Machine-learning estimates, not calculations

1. baddeleyite-type HfO2, nearest-neighbor pair of substitutional lanthanum on the hafnium sublattice and a F_O substitution: ML-predicted HSE06 binding energy when E_F lies at mid-gap 0.56 eV
2. 4H-SiC, complex of lanthanum replacing a carbon atom and phosphorus replacing a silicon atom: ML-estimated HSE06 binding energy of the complex formed via La_C(+1) + P_Si(+1) → La_C–P_Si(+2) 0.74 eV